The following values are all machine-learning estimates of the named functional's results, rather than calculations or measurements. Some random noise has been added.

Q: What is the ML-HSE06 hybrid DFT total complex binding energy (summed formation energies of the neutral constituents minus that of the neutral cluster) for the vacancy-centred N2Si2V cluster in germanium (Ge)? A: 3.37 eV.
Within the ML-r2SCAN meta-GGA approximation, the solute segregation energy (energy with the dopant at its preferred interface site less that with it in the semiconductor) for P occupying one Si site where ScPt3 (relaxed from COD 1523300) meets Si (100) (remark: an idealized interface) takes the value -0.9 eV.
Note on the B_{La}-Fe_{i} complex in A-La2O3: binding energy (positive if they attract) (between neutral defects) with ML-HSE06 hybrid DFT is 2.5 eV.
The ML-r2SCAN meta-GGA functional places the work of adhesion (energy per area to part the interface into relaxed surfaces, leaving the impurity where the energy is lower) for the Tl (0001)-on-molybdenum disilicide-type MoSi2 (001) interface carrying F at 1.44 monolayer coverage (remark: not checked against measurements) at 0.06 J/m^2.
Within the ML-HSE06 hybrid DFT approximation, the interstitial trapping energy (energy before capture minus energy after, neutral charge states throughout) for the defect in α-germanium made by adding C at an interstitial site to a dopant-vacancy complex of composition Se2V takes the value 2.0 eV.
With exchange and correlation described by ML-r2SCAN meta-GGA, the interfacial work of separation (both surfaces relaxed, impurity retained by the one that binds it more strongly) for the Ir (111)/spinel-type ZnGa2O4 (001) boundary decorated with 0.52 ML of H (remark: not checked against measurements) is 0.43 J/m^2.
If you need the segregation energy per atom (most stable interface position minus a position inside the semiconductor) for the S_i defect sitting between the Mo (bcc) film and the SiGe (110) surface (remark: an idealized interface), ML-r2SCAN meta-GGA gives -3.6 eV.
With the ML-HSE06 hybrid DFT functional, the binding energy of the complex for neutral defects (energy released on pairing) for a N–Li defect pair (N_Si–Li_Si) in zinc-blende Si0.5Ge0.5 (ordered alloy) works out to 1.40 eV.
The value we adopt for the ML-HSE06 hybrid DFT E_bind (energy cost of separating the pair) for neutral pair from neutral constituents of the manganese–molybdenum complex (Mnᵢ–Moᵢ) in GaN (gallium nitride) is about 1.8 eV.
[ML-HSE06 hybrid DFT] The neutral-interstitial binding energy for the Ag interstitial held at a single SeV defect in diamond cubic Si is 4.13 eV.
The ML-r2SCAN meta-GGA number for the bulk-to-interface transfer energy (dopant energy at the best interface site minus that in the semiconductor) of substitutional B on the Si site at the interface of ScGe (CrB type) on Si (100) (remark: an idealized interface) is about -0.99 eV.
The binding energy (energy released on pairing) for neutral pair from neutral constituents obtained with ML-HSE06 hybrid DFT for the Mo$_\text{Zr}$–F$_\text{O}$ complex in monoclinic ZrO$_{2}$ is 3.34 eV.
Evaluating the pair binding energy for neutral pair from neutral constituents (positive = bound) for the Ni-Nb pair (Ni_Si–Nbᵢ) in zinc-blende SiGe (long-range-ordered alloy) with ML-HSE06 hybrid DFT gives 2.27 eV.
The ML-HSE06 hybrid DFT prediction for the binding energy of the complex (neutral defects, positive means attraction) of a W–Te defect pair (Wᵢ–Te_O) in m-HfO₂ is 0.1 eV.
Estimated association energy (neutral defects, positive means attraction) for Ti on Zn's site next to interstitial Zr in ZnTe (F-43m) (ML-HSE06 hybrid DFT): about 1.2 eV.
For reference, the ML-r2SCAN meta-GGA relaxed work of separation (cost per unit area of detaching the film, with the impurity on the more favourable face) for an overlayer of Ag (001) on rock salt-type VC (001) with an amount of S equivalent to 1/2 ML at the buried interface (remark: not checked against measurements) is 0.5 J/m^2.
[ML-HSE06 hybrid DFT] The pairing energy (positive = bound) for neutral defects for La replacing B adjacent to a Pd interstitial in cubic BN (F-43m) is 0.9 eV.
The ML-r2SCAN meta-GGA value of the energy of segregation (dopant at the optimal interface site minus dopant in the semiconductor) for an interface between V3Sn and Si (110) containing the Ag interstitial (remark: an idealized interface) is -2.5 eV.
